Crystal; Space group; Method; Bulk modulus B [GPa]
Ba5As2O2; P4/mmm; ML-DFT (r2SCAN); 44.4